Approximate values from a learned model for possibly hypothetical materials (not simulated directly):

At the ML-DFT (r2SCAN) level, a crystalline La3Ir/a-HfO2 gate stack (remark: a learned potential made the glass) shows a unrelaxed work of separation of 3.16 J/m².
According to ML-DFT (r2SCAN), CuGaLu2S5 (space group C2, No. 5) has a formation energy of -1.56 eV per atom.
At the ML-DFT (r2SCAN) level, BaCaCd4 (space group P6/mmm) shows a predicted band gap of 0.00 eV.
According to ML-DFT (r2SCAN), a MgRu/a-Al2O3 gate stack, with 2 interfacial O atoms per nm² (remark: a learned potential made the glass) has a unrelaxed work of separation of 2.52 J/m².
At the ML-DFT (r2SCAN) level, Rb5LaAs4O14 (space group Pmmn, No. 59) (remark: without LO-TO splitting) shows a highest zone-center phonon frequency of 921 cm⁻¹.
According to ML-r2SCAN with HSE06 band edges, a C dopant on an O site (CO) in ordered Hg0.5Zn0.5O (space group Pmc21, No. 26) (remark: further charges may be stable) has a transition level above valence band (0/-1) of 1.39 eV.
At the ML-DFT (r2SCAN) level, K3RbIn3Te8Au (space group P4/mbm, No. 127) shows a mean linear thermal expansion at 300 K of 25.0 ppm/K.
According to ML-r2SCAN+U, TaWO4 (space group Pca21, No. 29) has a predicted band gap of 1.16 eV.
According to ML-HSE06+D3, AuScTe2 (space group I-42d) (remark: without LO-TO splitting) has a highest zone-center phonon frequency of 246 cm⁻¹.
According to ML-DFT (r2SCAN), Ti in dilute solid solution in Mo (space group Im-3m, No. 229) has a heat of solution from its element of -0.98 eV.
According to ML-DFT (r2SCAN), Hf5TiC5 (space group C2/m) has a predicted band gap of 0.00 eV.
At the ML-DFT (r2SCAN) level, CrB2C2 (space group P4/mbm, No. 127) shows a resistivity at 300 K of 31.6 μΩ cm.